Machine-learning estimates, not calculations

formula	space group	case	theory	result
wurtzite GaN	P63mc	Mg on Ga's site next to interstitial Fe	surrogate HSE06	binding energy (positive if they attract) (Fermi level at the valence band's top) 1.87 eV
alpha-Ge	-	B on the Ge sublattice with Cl substituting for Ge as its nearest neighbour	surrogate HSE06	energy gain upon B_Ge(-1) + Cl_Ge(+2) → B_Ge–Cl_Ge(+1) 0.58 eV